Mg3V [Pm-3m], Mg vacancy migration, path: the easiest / ML-r²SCAN on a learned potential's paths / E_mig 0.40 eV
Co4MgLa2 [Immm] / ML-r²SCAN+rVV10 / shear modulus of elasticity 27.3 GPa
interface of SrSnO3 with NaSbO3, pseudomorphic on BaTiO3(001) / an ML model of a dielectric-dependent hybrid+SOC (remark: this method failed a lab check) / valence-band edge of SrSnO3 above that of NaSbO3 -0.06 eV
CaHSi2B2O8F [P1] / ML-r²SCAN / r2SCAN electronic dielectric constant 2.56
SiO2 with a Bi3Ir overlayer / ML-r²SCAN (remark: a learned potential made the glass; this method failed a lab check) / effective workfunction Φ_eff 3.93 eV
Ag2ZnO2 [Ibam] / ML-r²SCAN+rVV10 / B_0 104 GPa
amorphous Si88La12 oxynitride with 46% N / ML-r²SCAN+rVV10 (remark: a learned potential made the glass) / mass density ρ_m 3.28 g/cm³
monolayer phosphorene on Ru(11-20) / ML-r²SCAN+rVV10 / work of separation without relaxation 6.09 J/m²
VBe2N3 [P-43m] / ML-r²SCAN / static dielectric constant ε_0 13.7
PdCu8Ba7O16 [R-3m] / ML-r²SCAN+U / B_0 90 GPa
amorphous 67.4SiO2-16.3Al2O3-16.3SrO (mol%) / an ML model of a learned potential / ρ_mass 2.69 g/cm³
ZrO2 with a largely disordered BeTa overlayer / ML-r²SCAN (remark: a learned potential made the glass; this method failed a lab check) / effective workfunction Φ_eff 3.68 eV
SmAgZnP2 [P3m1] / ML-HSE06 (remark: 4f levels left out) / estimated energy gap 0.78 eV
LiNi3PrB [P6/mmm] / ML-r²SCAN / intrinsic resistivity at 300 K 22.0 μΩ cm
CeTh2S3 [P-3m1] / ML-r²SCAN / estimated energy gap 0.00 eV
P4/ncc Sr3SiO5(110) on Pmc21 ScAlN2(010) [wurtzite (10-10)], fit 2 / ML-r²SCAN+rVV10 with HSE06 band edges / valence-band edge of Sr3SiO5 above that of ScAlN2 -1.09 eV